Neural-network predictions for known or invented materials:

an ML model of the study of a defect (r²SCAN+rVV10, against HSE06's band edges) run on GaTe [C2/m], interstitial Co (remark: further charges may be stable) finished: defect formation energy at mid-gap under the most favorable growth conditions = 1.59 eV
an ML model of the study of a defect (r²SCAN+rVV10, against HSE06's band edges) run on K₃YP₂S₈ [#15], Pd substitutional on K (PdK) (remark: further charges may be stable) finished: defect formation energy at mid-gap under the most favorable growth conditions = 1.30 eV
ML-r²SCAN with HSE06 band edges run on MoWO₆ [#38], F substitutional on O (FO), in the growth that favours it most (remark: further charges may be stable) finished: formation energy with the Fermi level at midgap = -1.01 eV
an ML model of the study of a defect (r²SCAN, against HSE06's band edges, with one trapped carrier's self-interaction removed) run on Ti₅BaO₁₁ [#14], Sr in an interstitial position (Srᵢ) (remark: further charges may be stable) finished: defect formation energy at mid-gap under the most favorable growth conditions = 0.07 eV
an ML model of the study of a defect (r²SCAN, against HSE06's band edges) run on HfMgN₂ [#141], Nb substitutional on Hf (NbHf) (remark: further charges may be stable) finished: defect formation energy at mid-gap under the most favorable growth conditions = 0.06 eV
ML-r²SCAN+rVV10 with HSE06 band edges run on Sr3P2S8 [P-3m1], N on S's site, in the growth that favours it most (remark: further charges may be stable) finished: formation energy with the Fermi level at midgap = 2.09 eV
ML-r²SCAN+rVV10 with HSE06 band edges run on As₂Se₃ [#12], H in an interstitial position (Hᵢ), in the growth that favours it most (remark: further charges may be stable) finished: formation energy with the Fermi level at midgap = 1.31 eV
ML-r²SCAN with HSE06 band edges run on Ga₄CdP₄S [#160], Mn substitutional on Ga (MnGa), in the growth that favours it most (remark: further charges may be stable) finished: formation energy with the Fermi level at midgap = 0.34 eV
an ML model of the study of a defect (r²SCAN+rVV10, against HSE06's band edges) run on SnS2 [P63mc], Sb on Sn's site (remark: further charges may be stable) finished: defect formation energy at mid-gap under the most favorable growth conditions = 0.16 eV
ML-r²SCAN+rVV10 with HSE06 band edges run on MgHgSe2 [P-4m2], Br on Se's site, in the growth that favours it most (remark: further charges may be stable) finished: formation energy with the Fermi level at midgap = 0.05 eV
ML-r²SCAN with HSE06 band edges run on hexagonal InYO₃ [#185], Y interstitial (Yᵢ), in the growth that favours it most (remark: further charges may be stable) finished: formation energy with the Fermi level at midgap = 2.46 eV
an ML model of the study of a defect (r²SCAN, against HSE06's band edges, with one trapped carrier's self-interaction removed) run on Mg₂NBr [#33], Al substitutional on Mg (AlMg) (remark: further charges may be stable) finished: defect formation energy at mid-gap under the most favorable growth conditions = 0.22 eV